# Neural-network predictions for known or invented materials (not first-principles results)

With ML-r²SCAN, we obtain for AgZn2WO6 in No. 1 a m_e* of 3.5 m0.